| Compound | Symmetry | Functional | ε(0) |
|---|---|---|---|
| Rb2SHBr | P21/m, no. 11 | ML-r²SCAN and r²SCAN+rVV10 | 5.33 |
| In2CaSe4 | Cccm, no. 66 | ML-r²SCAN and r²SCAN+rVV10 | 14.2 |
| Li2Ga2GeS6 | Cc | ML-r²SCAN | 8.3 |
| CuSrO2 | P4/mmm, no. 123 | ML-PBEsol+U | 16.6 |
| Ti2CoCaO6 | P42/nmc, no. 137 | ML-r²SCAN and HSE06 | 127 |
| Re2LiCsO8 | Cm, no. 8 | ML-r²SCANh | 4.89 |
| Ti2Cu2O5 | P42/mnm, no. 136 | ML-r²SCAN0 | 25.7 |
| BaNi(AsO4)(OH) | P212121 | ML-r²SCAN+U and HSE06 | 9.8 |
| GeZrO3 | P21/c | ML-HSE | 16.8 |
| Co2VO3(SbO4) | Cm | ML-r²SCAN+U and HSE06 | 10.1 |
| Tl2SiF6 | P321, no. 150 | ML-r²SCAN | 12.9 |
| Al4Sc2Ac3N9 | I-4, no. 82 | ML-r²SCAN | 21.8 |
| AlGaMnTe2Se2 | R-3, no. 148 | ML-r²SCAN and r²SCAN+rVV10 | 9.5 |
| HfLaO2N | Pnma, no. 62 | ML-r²SCAN | 65.2 |
| Rh2Ag2LaLiSe6 | C2/c, no. 15 | ML-r²SCAN+rVV10 and HSE06 | 21.9 |
| MgBa2H6 | Fm-3m, no. 225 | ML-r²SCAN | 11.1 |
| NpS5P | C2/c, no. 15 | ML-HSE | 8.0 |
| TaSrTeCl3O4 | P-1, no. 2 | ML-r²SCAN | 14.9 |
| BaLi2SiS4 | I-42m, no. 121 | ML-HSE | 8.8 |
| Zn3Al2Na4Te3O5 | Cc, no. 9 | ML-r²SCAN | 9.2 |
| FeF5 | Pbcm, no. 57 | ML-r²SCAN+U+rVV10 and HSE06 | 6.14 |
| ZnBaSiP4 | Pna21, no. 33 | ML-r²SCAN | 13.6 |
| MoY2P4O14 | P-1, no. 2 | ML-r²SCAN+U and HSE06 | 7.9 |
| In4Zn5As4Te5 | Imm2, no. 44 | ML-HSE | 11.9 |
| In2Co2GeO8 | C2, no. 5 | ML-r²SCAN | 14.5 |
| Hg2SiCl2 | C2/m, no. 12 | ML-r²SCAN and r²SCAN+rVV10 | 12.0 |
| VPb2F8 | C2/m, no. 12 | ML-r²SCAN+U and HSE06 | 18.8 |
| CaMg3(CO3)4 | R32 | ML-r²SCAN | 8.1 |
| CdMg2As2 | Pmma, no. 51 | ML-r²SCAN | 22.6 |
| C6H16N2O6P2Pb | C2/c, no. 15 | ML-r²SCAN | 6.6 |
| V4NiCuO12 | C2, no. 5 | ML-r²SCAN+U and HSE06 | 9.3 |
| TiHfSr4O8 | C2/m, no. 12 | ML-PBE0 | 48.5 |